A fitted model's guesses for known or invented materials:

Y7PtNb24O72 in P1
functional: ML-hybrid DFT (HSE06)
predicted band gap: 2.36 eV

MgCd2GeTe2Se2 in R3m
functional: ML-DD-RSH-CAM with spin-orbit coupling
predicted band gap: 1.35 eV

C6H4ZrAs4S2 in C2/c
functional: ML-hybrid DFT (HSE06)
predicted band gap: 1.96 eV

AlSnTaO6 in P42nm
functional: an ML model of an optimally tuned hybrid
predicted band gap: 4.97 eV

AgPdNbO4 in Pmma
functional: ML-DD-r2SCANH with spin-orbit coupling
predicted band gap: 1.96 eV

SrBi2O4 in C2/m
functional: ML-DD-RSH-CAM with spin-orbit coupling
predicted band gap: 4.53 eV

BiMoS in C2/m
functional: ML-hybrid DFT (HSE06)
predicted band gap: 0.00 eV

NaFe4F14 in P21/c
functional: ML-hybrid DFT (HSE06)
predicted band gap: 1.94 eV

Ta3SeBr7 in P3m1
functional: ML-hybrid DFT (HSE06)
predicted band gap: 1.53 eV

Mg3W6O11 in P-3m1
functional: ML-DD-RSH-CAM with spin-orbit coupling
predicted band gap: 1.93 eV

Ge2Br3Cl in C2/m
functional: ML-hybrid DFT (HSE06)
predicted band gap: 3.07 eV

YAg2SnS4 in P4mm
functional: ML-hybrid DFT (HSE06)
predicted band gap: 0.00 eV